Calculated results with some random noise added

m-zirconia, Sr_Zr–C_O center | approximate DFT-HSE06 | E(2+/0) - E_VBM 3.22 eV
4H-silicon carbide, O_i–As_Si center | approximate DFT-HSE06 | pairing energy for Fermi energy at the conduction band edge (positive means attraction) 0.73 eV
HfO2 in Pca21, Si on Hf's site next to a vacancy of Hf | approximate DFT-HSE06 (remark: the host may rearrange around Si_Hf–v_Hf(-2); Si_Hf–v_Hf(-4) may not be converged) | E(2-/4-) - E_VBM 1.6 eV
gallium arsenide, Ni_i migration, q = 0 | approximate DFT-r2SCAN | migration barrier for 3D diffusion 0.22 eV
diamond cubic Si in Fd-3m, Au on Si's site next to Bi on Si's site | approximate DFT-HSE06 (remark: at or just beyond a band edge in HSE06) | E(-/2-) - E_VBM 1.19 eV
wurtzite AlN in P63mc, S on N's site next to Zr on Al's site | approximate DFT-HSE06 | E_CBM - E(2+/+) 2.12 eV
gallium nitride, V_Ga–Ca_Ga center | approximate DFT-HSE06 (remark: the host may rearrange around Ca_Ga–v_Ga(0); Ca_Ga–v_Ga can rearrange into a lower defect) | pairing energy for Fermi energy at mid-gap (positive means attraction) 0.96 eV
low quartz (silica), O_i–C_Si center | approximate DFT-HSE06 (remark: C_Si–O_i(-2) is lower with its parts further apart) | E_CBM - E(0/2-) 2.48 eV